Learned estimates of DFT results for known or invented materials (not first-principles results)

With ML-r²SCAN, we obtain for SbCl2F5 (P-1) (at 300 K) an isotope-pure lattice thermal conductivity (LTC) of 0.82 W/(m·K).
With an ML model of a learned potential, we obtain for amorphous Si85Sc15 oxide a density of 2.33 g/cc.
With ML-r2SCAN+rVV10, we obtain for SrAs2Te (Cmcm) a formation enthalpy of -0.85 eV atom⁻¹.
Calculations on carbon on the antimony site in Ba4LaBiSb2O12 (Fm-3m) with ML-HSE (remark: further charges may be stable) yield an acceptor level (0/1−) above E_v of 0.87 eV.
With ML-r²SCAN, we obtain for the (100) facet of Lu2Au2In (P4/mbm) a surface formation energy of 1.29 J/m^2.
Calculations on Cs2AgLuF6 (Fm-3m) with ML-r²SCAN yield a m_e* of 0.52 m_e.
Calculations on KCO2N5 (P21/c) with an ML model of a calculation of effective masses (r2SCAN on HSE06's structure, without spin-orbit coupling) yield an avg. m_h* of 18.7 m_e.
With ML-r2SCAN+rVV10, we obtain for the C-type Ho2O3(110)/tetragonal CuGaS2(110) interface (remark: this method failed a lab check) a W_sep of 1.62 J/m^2.
With ML-r²SCAN, we obtain for Ba3NaSi2S8 (C2/m) a m_h* of 2.31 m_e.
Calculations on the orthorhombic YCrO3(110)/P-AuBr(001) interface with ML-r2SCAN+rVV10 with HSE06 band edges yield a VBM of YCrO3 relative to AuBr of -0.43 eV.
Calculations on the (011) facet of LiClO3 (Pnma) with ML-r2SCAN+rVV10 yield a surface formation energy of 0.31 J/m^2.
Calculations on Ta0.8Nb0.2O1.52N0.65 on top of GaP with ML-r2SCAN with hybrid band edges (remark: a learned potential made the glass; this method failed a lab check) yield an electron injection barrier of 0.04 eV.
With ML-r²SCAN, we obtain for a dilute V impurity in body-centered cubic Ni a solution energy relative to the elemental solute of -0.89 eV.
With ML-r2SCAN+rVV10, we obtain for the cubic GaN(110)/tetragonal Sr3SiO5(110) interface (remark: this method failed a lab check) a W_sep of 1.35 J/m^2.
With ML-HSE, we obtain for Rb5Ag42 (Cmce) an estimated band gap E_g of 0.00 eV.
Calculations on amorphous Mg48Si29Ta23 oxide with an ML model of a learned potential yield a density of 4.32 g/cc.